# Neural-network predictions for materials that may not exist (not simulated directly)

ML-r²SCAN+rVV10 predicts that melt-quenched amorphous S0.35Ge0.33Se0.32 (remark: a learned potential made the glass) has an elastic modulus of 16 GPa.
ML-r²SCAN+rVV10 predicts that melt-quenched amorphous Sr0.53Zr0.47O1.47 (remark: a learned potential made the glass) has an elastic modulus of 79 GPa.
ML-r2SCAN meta-GGA gives a-Ni0.63Si0.21Mg0.16 (remark: a learned potential made the glass; the modulus is about 15% above a fully relaxed glass's) an elastic modulus of 113 GPa.
ML-r2SCAN meta-GGA gives amorphous Ti59Ca23Cu18 (remark: a learned potential made the glass; the modulus is about 15% above a fully relaxed glass's) an elastic modulus of 48 GPa.
ML-r²SCAN+rVV10 predicts that amorphous P65Si30Hf5 oxynitride with 42% N (remark: a learned potential made the glass) has an elastic modulus of 117 GPa.
ML-r²SCAN+rVV10 predicts that amorphous Sb18Te45Se37 (remark: a learned potential made the glass) has an elastic modulus of 19 GPa.
ML-r²SCAN+rVV10 gives melt-quenched amorphous Se0.7Ge0.25As0.05 (remark: a learned potential made the glass) an elastic modulus of 14 GPa.
ML-r2SCAN meta-GGA predicts that amorphous Mo42Ta42W16 (remark: a learned potential made the glass; the modulus is about 15% above a fully relaxed glass's) has an elastic modulus of 164 GPa.